In in Au at 600 K
functional: ML-DFT (r2SCAN)
grain boundary segregation free energy: -0.25 eV

Sn in Ti at 450 K
functional: ML-DFT (r2SCAN)
grain boundary segregation free energy: -0.24 eV

Zn in Mo at 700 K
functional: ML-DFT (r2SCAN)
grain boundary segregation free energy: -0.54 eV

sulfur in rhodium at 750 K
functional: ML-DFT (r2SCAN)
grain boundary segregation free energy: -1.54 eV

iridium in aluminum at 750 K
functional: ML-DFT (r2SCAN)
grain boundary segregation free energy: -0.62 eV

iron in copper at 800 K
functional: ML-DFT (r2SCAN)
grain boundary segregation free energy: -0.14 eV

thallium in palladium at 650 K
functional: ML-DFT (r2SCAN)
grain boundary segregation free energy: -0.27 eV

sulfur in iridium at 400 K
functional: ML-DFT (r2SCAN)
grain boundary segregation free energy: -1.93 eV

zinc in cobalt at 800 K
functional: ML-DFT (r2SCAN)
grain boundary segregation free energy: -0.16 eV

cobalt in palladium at 800 K
functional: ML-DFT (r2SCAN)
grain boundary segregation free energy: -0.17 eV

Sn in Cu at 400 K
functional: ML-DFT (r2SCAN)
grain boundary segregation free energy: -0.63 eV

Hg in hcp Co at 800 K
functional: ML-DFT (r2SCAN)
grain boundary segregation free energy: -0.62 eV

zirconium in gold at 700 K
functional: ML-DFT (r2SCAN)
grain boundary segregation free energy: -0.19 eV

scandium in rhodium at 600 K
functional: ML-DFT (r2SCAN)
grain boundary segregation free energy: -0.47 eV

Mo in Ni at 550 K
functional: ML-DFT (r2SCAN)
grain boundary segregation free energy: -0.28 eV

Be in Rh at 800 K
functional: ML-DFT (r2SCAN)
grain boundary segregation free energy: -0.58 eV

iron in copper at 850 K
functional: ML-DFT (r2SCAN)
grain boundary segregation free energy: -0.15 eV

Ti in Au at 600 K
functional: ML-DFT (r2SCAN)
grain boundary segregation free energy: -0.13 eV

technetium in tungsten at 700 K
functional: ML-DFT (r2SCAN)
grain boundary segregation free energy: -0.61 eV

B in hcp Co at 400 K
functional: ML-DFT (r2SCAN)
grain boundary segregation free energy: -1.31 eV

bismuth in cobalt at 600 K
functional: ML-DFT (r2SCAN)
grain boundary segregation free energy: -1.06 eV

Mg in W at 550 K
functional: ML-DFT (r2SCAN)
grain boundary segregation free energy: -0.78 eV

iron in silver at 500 K
functional: ML-DFT (r2SCAN)
grain boundary segregation free energy: -0.10 eV

hydrogen in tungsten at 600 K
functional: ML-DFT (r2SCAN)
grain boundary segregation free energy: -1.42 eV

tungsten in platinum at 800 K
functional: ML-DFT (r2SCAN)
grain boundary segregation free energy: -0.02 eV

magnesium in tantalum at 550 K
functional: ML-DFT (r2SCAN)
grain boundary segregation free energy: -0.64 eV

nitrogen in tantalum at 450 K
functional: ML-DFT (r2SCAN)
grain boundary segregation free energy: -1.34 eV

gold in tantalum at 600 K
functional: ML-DFT (r2SCAN)
grain boundary segregation free energy: -0.55 eV

carbon in cobalt at 600 K
functional: ML-DFT (r2SCAN)
grain boundary segregation free energy: -0.67 eV

N in Ru at 600 K
functional: ML-DFT (r2SCAN)
grain boundary segregation free energy: -1.14 eV

Sr in Ru at 650 K
functional: ML-DFT (r2SCAN)
grain boundary segregation free energy: -1.67 eV

gallium in copper at 800 K
functional: ML-DFT (r2SCAN)
grain boundary segregation free energy: -0.22 eV